Within ML-r²SCAN, the (102) surface of tetragonal ordered Mg0.25Cd0.75Te (I-42m) is found to have an ionisation energy of 5.72 eV.
The (10-1) surface of Ga2GeO5 (P21/c) (from the bulk band edges) was studied in ML-HSE, where its ionisation energy equals 9.14 eV.
Within ML-r2SCAN+rVV10, tetragonal SnZn3Cd4Mg8S16 (I-4m2) (temperature: 300) is found to have a r2SCAN-BTE orientationally averaged lattice thermal conductivity at 300 K in the isotopically pure limit of 3.9 W/(m K).
the KTaO3/BaxPb1−xSnO3 (x = 0.5) heterojunction, coherently strained to (001)-oriented Ba0.5Pb0.5Hf0.25Sn0.75O3 was studied in an ML model of a dielectric-dependent hybrid with spin–orbit coupling (remark: this method failed a lab check), where its conduction-band edge of Ba0.5Pb0.5SnO3 above that of KTaO3 equals -0.63 eV.
P63/mmc Mg(10-10) on Pbam Bi2Al4O9(001) was studied in ML-r2SCAN+rVV10 (remark: this method failed a lab check), where its ideal work of separation equals 1.84 J m⁻².
Within ML-r²SCAN, hexagonal CdCaGe (P63mc) is found to have a bulk modulus B of 54 GPa.
Within ML-r2SCAN with hybrid band edges, amorphous DyO1.29N0.14 on top of 1L WSe2 (remark: a learned potential made the glass; this method failed a lab check; 4f levels left out) is found to have a conduction band discontinuity (Dy1O1.29N0.14 minus WSe2) of 2.53 eV.
Within ML-HSE, monoclinic V3AsN (C2/m) is found to have a predicted band gap of 0.00 eV.
The (110) surface of cubic WMnRa2O6 (Fm-3m) (from the bulk band edges) was studied in ML-HSE, where its ionisation energy equals 5.84 eV.
Within ML-r²SCAN, the (20-1) surface of Sr2Pd6GaSi (C2/m) is found to have a specific surface energy of 1.07 J m⁻².
Within ML-r2SCAN with HSE06 band edges, a N-on-Se substitution (N_Se) in monoclinic HfCu2Te2Se (C2/m) (in the growth that favours it most) (remark: further charges may be stable) is found to have a defect formation energy E^f for a mid-gap Fermi level of 1.48 eV.
Within ML-r²SCAN, a-GeO2–TiO2 (59 mol% GeO2, 41 mol% TiO2) (remark: a learned potential made the glass) is found to have an energy of formation per atom of -2.46 eV atom⁻¹.
Within ML-r²SCAN, F dissolved in Ag at 600 K is found to have a grain boundary segregation free energy of -0.61 eV.
Ba3GeRhO7 (Cm) was studied in ML-r²SCAN, where its predicted band gap equals 0.17 eV.
cubic FeSi(100) on top of tetragonal NiF2(110), coincidence cell 2 was studied in ML-r2SCAN+rVV10 with HSE06 band edges, where its valence-band edge of FeSi above that of NiF2 equals 2.88 eV.
Al(111) on NiSi2(110) (fluorite structure) was studied in ML-r2SCAN+rVV10 (remark: this method failed a lab check), where its ideal work of separation equals 1.98 J m⁻².
Within ML-r2SCAN and HSE06, hexagonal MnAlY3S7 (P63) is found to have an optical permittivity ε_opt of 6.18.
HfCu on amorphous ZrO2 was studied in ML-r²SCAN (remark: a learned potential made the glass), where its unrelaxed W_sep equals 3.77 J m⁻².
triclinic Ga12Al9ScY2O36 (P1) was studied in ML-r²SCAN, where its predicted band gap equals 4.44 eV.
Within ML-r2SCANh, orthorhombic Hf2ZrZn3N6 (Pna21) is found to have a low-frequency dielectric constant of 15.9.
Within ML-HSE, rhombohedral ZrZnO3 (R-3c) is found to have an optical permittivity ε_opt of 4.26.
Within ML-r2SCAN with HSE06 band edges, C on N's site in Ca3VN3 (Cmcm) (remark: further charges may be stable) is found to have a (-/0) acceptor level above the valence band of 0.85 eV.
Within ML-r²SCAN, the (01-12) surface of rhombohedral ordered Sc0.625Ga0.375N (R-3m) is found to have a *NH3 adsorption energy ΔE from r2SCAN of -0.94 eV.
Within ML-r2SCAN+U, orthorhombic Zr3PbCaSrO9 (Pnma) is found to have a predicted band gap of 3.78 eV.